Estimated by a model fitted to DFT

formula, method, remark, ideal work of separation [J m-2]
tetragonal Ti₄O₅(101) deposited on hexagonal Nb₃S₄(101̄0), ML-r2SCAN+rVV10, -, 2.19
tetragonal MoSi₂(001) deposited on CsCl-type HoMg(110), ML-r2SCAN+rVV10, -, 3.22
trigonal BaMg₂P₂(0001) deposited on tetragonal TlInTe₂(100), ML-r2SCAN+rVV10, -, 0.45
cubic ZrO₂(111) deposited on anti-K2NiF4-type Ca₄P₂O(001), ML-r2SCAN+rVV10, -, 0.84
body-centered cubic Ra(110) deposited on cubic LaNi₂(111), ML-r2SCAN+rVV10, -, 1.05
orthorhombic SiS₂(100) deposited on hexagonal K₃P(101̄0), ML-r2SCAN+rVV10, -, 0.34
Fm-3m LaBi(100) on I4/mmm Ca2ZnN2(001), ML-r2SCAN+rVV10, this method failed a lab check: work of separation, 0.67
MgCu2-type YNi₂(111) deposited on cubic LaB₆(111), ML-r2SCAN+rVV10, -, 2.5
B2 NdCd(100) deposited on body-centered cubic Na(100), ML-r2SCAN+rVV10, -, 0.82
P63/mmc Co(10-11) on Im-3m Na(111), ML-r2SCAN+rVV10, -, 1.49
tetragonal Nb₄O₅(100) deposited on trigonal PtSe₂(0001), ML-r2SCAN+rVV10, -, 1.63
face-centered cubic Pb(100) deposited on body-centered cubic Li(110), ML-r2SCAN+rVV10, -, 1.21
Fm-3m Co2MnSi(110) on Pm-3m CoAl(110), ML-r2SCAN+rVV10, -, 5.08
hexagonal CrSb(0001) deposited on oP₁₀-CrB₄(001), ML-r2SCAN+rVV10, -, 3.06
trigonal Tm₂O₂S(0001) deposited on monoclinic PbTi₃O₇(001), ML-r2SCAN+rVV10, -, 1.81
cubic CaO(100) deposited on orthorhombic CrSBr(001), ML-r2SCAN+rVV10, -, 0.32
orthorhombic perovskite SrNbO₃(101) deposited on cubic SrO(100), ML-r2SCAN+rVV10, this method failed a lab check: work of separation, 1.44
orthorhombic ZnCl₂(010) deposited on cubic Si(100), ML-r2SCAN+rVV10, -, 1.11
cubic CoSi₂(111) deposited on tetragonal TiAl₃(101), ML-r2SCAN+rVV10, -, 3.39
P63/mmc Zr2InN(0001) on P63/m Nb3S4(11-20), ML-r2SCAN+rVV10, -, 2.83
cementite-type Cr₃C(001) deposited on cubic LaRu₂(111), ML-r2SCAN+rVV10, -, 3.33
cubic HfW₂(110) deposited on orthorhombic Ni₂Si(100), ML-r2SCAN+rVV10, -, 5.25
cubic CoAl₂O₄(100) deposited on antiferroelectric PbZrO₃(001), ML-r2SCAN+rVV10, -, 2.21
cubic FeRh(110) deposited on tetragonal WB(112), ML-r2SCAN+rVV10, -, 4.44
P63/mmc Ti(10-11) on Pm-3m CoGa(110), ML-r2SCAN+rVV10, -, 4.17
orthorhombic La₃TaO₇(001) deposited on tetragonal CuInS₂(110), ML-r2SCAN+rVV10, -, 1.13
I-42m Cu2CdSiTe4(001) on Pm-3m KHgF3(100), ML-r2SCAN+rVV10, -, 0.81
cubic Ca₃BiN(110) deposited on tetragonal CuInS₂(110), ML-r2SCAN+rVV10, -, 1.1
cubic TiPtGe(110) deposited on cubic antiperovskite K₃OI(110), ML-r2SCAN+rVV10, -, 1.32
W(110)/Y-terminated aluminium diboride-structured YB₂(0001), ML-r2SCAN+rVV10, "this method has passed no lab check, and failed one on pairs that react", 3.33
hexagonal VP(101̄0) deposited on tetragonal CaHCl(001), ML-r2SCAN+rVV10, this method failed a lab check: work of separation, 0.2
tetragonal TiAlN₂(001) [rock salt (100)] deposited on orthorhombic Bi₂SiO₅(110), ML-r2SCAN+rVV10, this method failed a lab check: work of separation, 1.9